Approximate values from a learned model for materials that may not exist (not calculations).

When amorphous Ga–Fe–B alloy (54 at.% Ga, 8 at.% Fe and 38 at.% B) is calculated with ML-r2SCAN (remark: a learned potential made the glass; the modulus is about 15% above a fully relaxed glass's), the E-modulus is 113 GPa.

When amorphous Nb62Mo38 oxide is calculated with ML-r²SCAN+rVV10 (remark: a learned potential made the glass), the E-modulus is 50.5 GPa.

We ran ML-r²SCAN+rVV10 on a-ScLaGaOx (Sc:La:Ga = 47:45:8) (remark: a learned potential made the glass) and found that its E-modulus is 102 GPa.

When amorphous Fe52B26P22 is calculated with ML-r2SCAN (remark: a learned potential made the glass; the modulus is about 15% above a fully relaxed glass's), the E-modulus is 180 GPa.